Machine-learning estimates, not calculations

Calculations on a complex of Zn incorporated on the W sublattice and a W vacancy in 2H-WSe2 with ML-predicted HSE06 (remark: shallow levels aren't counted) yield a (2-/3-) defect level above the top of the valence band of 1.22 eV.
Calculations on a complex of interstitial H and interstitial N in cubic Y2O3 with estimated HSE06 (remark: shallow levels aren't counted) yield a (2+/0) defect level above the top of the valence band of 1.97 eV.
Calculations on a complex of As incorporated on the Al sublattice and C incorporated on the Al sublattice in wurtzite AlN [P63mc] with ML-predicted HSE06 (remark: shallow levels aren't counted) yield a (0/1-) defect level above the top of the valence band of 4.01 eV.
Calculations on a complex of Y incorporated on the Mg sublattice and interstitial Be in rocksalt MgO with surrogate HSE06 (remark: shallow levels aren't counted) yield a (1+/0) defect level above the top of the valence band of 6.22 eV.
With ML-estimated HSE06, we obtain for a complex of S incorporated on the O sublattice and Sr incorporated on the Hf sublattice in ordered Hf0.5Zr0.5O2 [Pc] (long-range-ordered alloy) (remark: shallow levels aren't counted) a (4+/2+) defect level above the top of the valence band of 1.59 eV.
Calculations on interstitial Cu next to interstitial N in rutile GeO2 [P42/mnm] with ML-estimated HSE06 (remark: shallow levels aren't counted) yield a (2+/1+) defect level above the top of the valence band of 1.71 eV.
With estimated HSE06, we obtain for O on S's site next to interstitial Be in 2H-MoS2 [P63/mmc] (remark: shallow levels aren't counted) a (2+/1+) defect level above the top of the valence band of 0.85 eV.
With estimated HSE06, we obtain for a complex of a substitutional Na atom and a substitutional P atom in C [Fd-3m] (remark: shallow levels aren't counted) a (0/1-) defect level above the top of the valence band of 2.9 eV.
Calculations on a complex of P incorporated on the Al sublattice and an Al vacancy in cubic AlAs with estimated HSE06 (remark: shallow levels aren't counted) yield a (1+/0) defect level above the top of the valence band of 0.52 eV.
Calculations on a complex of C incorporated on the In sublattice and an In vacancy in c-In2O3 with surrogate HSE06 (remark: shallow levels aren't counted) yield a (2+/1+) defect level above the top of the valence band of 0.75 eV.
With ML-estimated HSE06, we obtain for a complex of a substitutional Ag atom and a substitutional Pt atom in diamond cubic Si [Fd-3m] (remark: shallow levels aren't counted) a (1+/0) defect level above the top of the valence band of 0.3 eV.
Calculations on a complex of S incorporated on the O sublattice and Sn incorporated on the Hf sublattice in ferroelectric orthorhombic HfO2 with surrogate HSE06 (remark: shallow levels aren't counted) yield a (6+/4+) defect level above the top of the valence band of 0.9 eV.
With ML-estimated HSE06, we obtain for a complex of Mo incorporated on the Si sublattice and interstitial Li in sinoite (Si2N2O) (remark: shallow levels aren't counted) a (2+/1+) defect level above the top of the valence band of 1.56 eV.
With estimated HSE06, we obtain for a complex of Cl incorporated on the C sublattice and Cl incorporated on the C sublattice in 4H-SiC (remark: shallow levels aren't counted) a (6+/4+) defect level above the top of the valence band of 0.6 eV.
With surrogate HSE06, we obtain for a complex of F incorporated on the Ge sublattice and O incorporated on the Ge sublattice in zincblende Si0.5Ge0.5 (long-range-ordered alloy) (remark: shallow levels aren't counted) a (3+/2+) defect level above the top of the valence band of 0.11 eV.
Calculations on a complex of Zn incorporated on the Si sublattice and interstitial H in HfSiO4 [I41/amd] with ML-estimated HSE06 (remark: shallow levels aren't counted) yield a (2+/1+) defect level above the top of the valence band of 0.01 eV.
With ML-HSE06, we obtain for Mg on Si's site next to Sc on Si's site in β-Si3N4 [P63/m] (remark: shallow levels aren't counted) a (0/1-) defect level above the top of the valence band of 0.83 eV.
With ML-HSE06, we obtain for a complex of Mg incorporated on the Al sublattice and Mg incorporated on the Al sublattice in alpha-Al2O3 [R-3c] (remark: shallow levels aren't counted) a (1-/2-) defect level above the top of the valence band of 1.44 eV.
With surrogate HSE06, we obtain for a complex of Zr incorporated on the Ga sublattice and interstitial Mn in cubic GaAs (remark: shallow levels aren't counted) a (2+/1+) defect level above the top of the valence band of 0.57 eV.
With estimated HSE06, we obtain for a complex of interstitial Co and interstitial Cr in 2H-WS2 (remark: shallow levels aren't counted) a (1+/0) defect level above the top of the valence band of 1.31 eV.
With ML-predicted HSE06, we obtain for Ge on La's site next to interstitial Co in rhombohedral LaAlO3 [R-3c] (remark: shallow levels aren't counted) a (4+/3+) defect level above the top of the valence band of 1.07 eV.
Calculations on Cl on P's site next to a vacancy of P in zinc-blende GaP [F-43m] with estimated HSE06 (remark: shallow levels aren't counted) yield a (0/1-) defect level above the top of the valence band of 1.52 eV.
Calculations on a complex of Y incorporated on the Ga sublattice and interstitial Ga in wurtzite GaN [P63mc] with surrogate HSE06 (remark: shallow levels aren't counted) yield a (1+/1-) defect level above the top of the valence band of 3.1 eV.
Calculations on a complex of Re incorporated on the In sublattice and Sb incorporated on the In sublattice in CuAu-type In0.5Ga0.5As (long-range-ordered alloy) with ML-estimated HSE06 (remark: shallow levels aren't counted) yield a (2+/1+) defect level above the top of the valence band of 0.62 eV.
With ML-estimated HSE06, we obtain for a complex of Cu incorporated on the Si sublattice and Mg incorporated on the Zr sublattice in zircon (ZrSiO4) (remark: shallow levels aren't counted) a (1+/0) defect level above the top of the valence band of 0.41 eV.
With estimated HSE06, we obtain for a complex of C incorporated on the Si sublattice and interstitial N in alpha-quartz SiO2 (remark: shallow levels aren't counted) a (1+/0) defect level above the top of the valence band of 3.21 eV.
With ML-predicted HSE06, we obtain for a complex of C incorporated on the O sublattice and Cl incorporated on the O sublattice in Cu2O [Pn-3m] (remark: shallow levels aren't counted) a (0/1-) defect level above the top of the valence band of 1.35 eV.
With surrogate HSE06, we obtain for a complex of Ti incorporated on the Cd sublattice and Ti incorporated on the Cd sublattice in zincblende CdTe (remark: shallow levels aren't counted) a (2+/1+) defect level above the top of the valence band of 0.89 eV.
With estimated HSE06, we obtain for a complex of S incorporated on the F sublattice and S incorporated on the F sublattice in fluorite CaF2 (remark: shallow levels aren't counted) a (1+/0) defect level above the top of the valence band of 4.26 eV.
With ML-HSE06, we obtain for Nb on Ga's site next to interstitial N in β-Ga2O3 [C2/m] (remark: shallow levels aren't counted) a (1+/0) defect level above the top of the valence band of 3.22 eV.
Calculations on a complex of Si incorporated on the Ti sublattice and interstitial H in rutile (TiO2) with ML-estimated HSE06 (remark: shallow levels aren't counted) yield a (1+/0) defect level above the top of the valence band of 3.17 eV.
With ML-estimated HSE06, we obtain for a complex of S incorporated on the O sublattice and Sb incorporated on the Sn sublattice in cassiterite (SnO2) (remark: shallow levels aren't counted) a (7+/5+) defect level above the top of the valence band of 0.45 eV.